* orthorhombic Y$_8$Zn$_2$NiRuPt$_{16}$ (space group No. 38): ML-DFT-r2SCAN ΔH$_f$ -1.0 eV/atom
* tetragonal BaW$_4$Ge$_2$Si$_4$ (space group No. 121), (001) slab: ML-DFT-r2SCAN work function φ 2.7 eV
* Be5Au on CdZnTe2(001): ML-DFT-r2SCAN interfacial energy γ 0.9 J m⁻²
* Y4Mg3Ir2 (space group P2/m): ML-DFT-r2SCAN B$_0$ 57 GPa
* R-3 CrGeTe3(0001) on P21/m HfSe3(001): ML-r2SCAN+rVV10 with HSE06 band edges valence-band offset (CrGeTe$_3$ minus HfSe$_3$) 0.3 eV
* film of ErPt$_3$ on GaP(001): ML-DFT-r2SCAN interfacial energy γ 0.4 J m⁻²
* amorphous Ge39Sb29As6Se26: ML-r2SCAN+D3 (remark: a learned potential made the glass) estimated band gap excluding tail states 1.1 eV
* orthorhombic Ca$_2$SnSe$_4$ (space group No. 65): ML-r2SCAN+rVV10 ΔH$_f$ -1.5 eV/atom
* Pd(001)/TaN-terminated TaN(11$\bar{2}$1) (ε-TaN structure) interface: ML-r2SCAN+rVV10 (remark: this method failed a lab check) W$_{sep}$ 3.6 J m⁻²
* face-centered cubic Ag, dilute solid solution of cobalt: ML-DFT-r2SCAN solution enthalpy referenced to the pure solute element 1.2 eV
* (Yb,Ta)O$_x$-inserted amorphous SiO$_2$/HfO$_2$ (inserted cations: 75% Yb, 25% Ta): ML-DFT-r2SCAN (remark: a learned potential made the glass; this method failed a lab check; the HfO2 is largely crystalline) V$_t$ shift -0.17 V
* Pm-3m LaB6(111) on P21/c LaTaO4(100): ML-r2SCAN+rVV10 (remark: this method failed a lab check) W$_{sep}$ 0.9 J m⁻²
* orthorhombic Zn$_2$NF (space group No. 33): ML-DFT-HSE06 estimated E$_{gap}$ 3.0 eV
* Ca2Rh2Si (space group C2/c), neutral Ca vacancy, Ca-rich: ML-DFT-r2SCAN E$_f$ 2.5 eV
* amorphous Co$_{80}$B$_{17}$Hf$_3$: ML-DFT-r2SCAN (remark: a learned potential made the glass; the modulus is about 15% above a fully relaxed glass's) elastic modulus (E) 172 GPa
* tetragonal MgBeS$_2$ (space group No. 122), (102) slab: ML-DFT-r2SCAN γ$_{surf}$ 0.7 J m⁻²
* Ca16La3Ag15PdAu3 (space group Cm): ML-DFT-r2SCAN B$_0$ 42 GPa
* rhombohedral Na$_2$LiLaBr$_6$ (space group No. 146): ML-r2SCAN+rVV10 estimated E$_{gap}$ 4.4 eV
* Ba5B4SO14 (space group P4/mnc): ML-DFT-r2SCAN hole effective mass m$_h$* 3 mₑ
* Zn$_{0.375}$Mg$_{0.625}$S$_{0.1875}$Te$_{0.8125}$/Hg$_x$Cd$_{1-x}$Se (x = 0.25) heterojunction grown on GaSb(001): ML-HSE06 with spin–orbit coupling (remark: this method failed a lab check) valence-band offset (Zn$_{0.375}$Mg$_{0.625}$S$_{0.1875}$Te$_{0.8125}$ minus Hg$_{0.25}$Cd$_{0.75}$Se) 0.2 eV
* NiAl(110)/Na$_2$O(111) (antifluorite structure) interface: ML-r2SCAN+rVV10 with HSE06 band edges electron Schottky barrier 2.6 eV
* amorphous Ta$_{43}$Al$_{12}$Se$_{42}$S$_3$: an ML model of a learned potential density 5.8 g cm⁻³
* crystalline Hf$_3$TaC$_4$ electrode on HfO$_2$: ML-DFT-r2SCAN (remark: a learned potential made the glass; this method failed a lab check) effective gate work function φ$_m$,eff 4.1 eV
* trigonal H$_8$PdPbC$_8$O$_6$ (space group No. 164): ML-r2SCAN+rVV10 elastic shear modulus 10 GPa